# Output of a DFT surrogate for materials that may not exist

Formula & Symmetry & System & Theory & Remark & Result \\
\hline
MoS$_{2}$ (0001) [P6$_{3}$/mmc] on top of CaMg$_{2}$N$_{2}$ (0001) [P$\bar{3}$m1] & - & - & ML-r2SCAN+rVV10 with HSE06 band edges & - & valence band offset of MoS$_{2}$ with respect to CaMg$_{2}$N$_{2}$ -0.66 eV \\
CaSc$_{2}$O$_{4}$ (101) [Pnma] on top of Cu$_{3}$AsS$_{4}$ (110) [Pmn2$_{1}$] & - & - & ML-r2SCAN+rVV10 with HSE06 band edges & - & valence band offset of CaSc$_{2}$O$_{4}$ with respect to Cu$_{3}$AsS$_{4}$ -1.93 eV \\
AlGaN$_{2}$ (010) [Pmc2$_{1}$] [wurtzite (10-10)] on top of MgS (100) [Fm$\bar{3}$m] & - & - & ML-r2SCAN+rVV10 with HSE06 band edges & - & valence band offset of AlGaN$_{2}$ with respect to MgS -0.35 eV \\
film of VRh on diamond (001) & - & - & ML-r2SCAN with HSE06 band edges & this method failed a lab check & n-SBH 3.98 eV \\
YNb2Al20 & Fd-3m & - & ML-r²SCAN & - & predicted bandgap energy 0.00 eV \\
TiCuRhAl & F$\bar{4}$3m, no. 216 & - & ML-GW (G₀W₀@r2SCAN) & - & predicted bandgap energy 0.18 eV \\
InAcN2 & Pna21 & In vacancy & an ML model of the study of a defect (r2SCAN, against HSE06's band edges, with one trapped carrier's self-interaction removed) & further charges may be stable & defect formation enthalpy at mid-gap E$_{F}$ under the growth conditions most favourable to the defect 3.99 eV \\
Y$_{2}$CoSe$_{2}$ & I4/mmm, no. 139 & - & ML-r²SCAN & - & formation energy per atom -1.46 eV atom⁻¹ \\